Ir2S3 [R-3c] by ML-r2SCAN → m_e* along c 1.24 m_e